Approximate values from a learned model (not simulated directly):

formula, space group, functional, result
Na3 P2 Tm1, P-3m1, ML-DFT-r2SCAN, electronic part of the relative permittivity at the r²SCAN level 7.89
Ba1 O6 Sb2 Si1, P1, ML-r2SCANh, electronic dielectric constant 3.48
β-K2SO4-type dirubidium molybdate, -, ML-DFT-r2SCAN, electronic dielectric constant 2.61
O3 Rh1 Sb1, Pnma, ML-r2SCAN and r2SCAN+rVV10, electronic dielectric constant 10.2